Estimates, from a fitted model

# ML-estimated band gap energy [eV]; ML-estimated modulus of compression [GPa]; ML-estimated highest phonon frequency [THz]
K0.99YAg0.01S2 = 3.99 47.5 8.36
SmRb$_3$Bi$_2$I$_9$Cl$_3$ = 2.03 12.8 6.06
CaTaPO$_2$ = 1.28 126 20.4
Cd(BrO3)2 = 5.01 25.4 25.2
Ag$_{0.35}$Bi$_{0.0715}$Er$_{0.4785}$I$_2$ (Fd$\bar{3}$m) = 2.45 18.6 4.84
Ga$_{0.7}$O$_{0.3}$ = 1.33 70 13.3
ZnZrO$_3$ = 5.07 176 20.6
ScAl$_{0.8}$B$_{0.2}$Te$_3$ = 0.93 29.6 14.9